{"formula": "ZrS5", "sg": "Cm", "xc": "ML-r2SCAN+rVV10", "Poisson's coefficient ν": 0.263}
{"formula": "Rh5Ta3", "sg": "Cmmm, #65", "xc": "ML-r2SCAN", "Poisson's coefficient ν": 0.335}
{"formula": "Ti7Ca2O18", "sg": "P-1, #2", "xc": "ML-r2SCAN", "Poisson's coefficient ν": 0.309}
{"formula": "Ir3RhV2", "sg": "Cmmm, #65", "xc": "ML-r2SCAN", "Poisson's coefficient ν": 0.269}
{"formula": "Yb5Mo2N6F3", "sg": "P4/mbm", "xc": "ML-r2SCAN", "Poisson's coefficient ν": 0.282}
{"formula": "Gd3BiTi4O14", "sg": "P21", "xc": "ML-r2SCAN+U", "Poisson's coefficient ν": 0.284}
{"formula": "CsRaF4", "sg": "Cmcm, #63", "xc": "ML-r2SCAN", "Poisson's coefficient ν": 0.344}
{"formula": "Mo2SbO8", "sg": "P-3m1, #164", "xc": "ML-r2SCAN+U", "Poisson's coefficient ν": 0.267}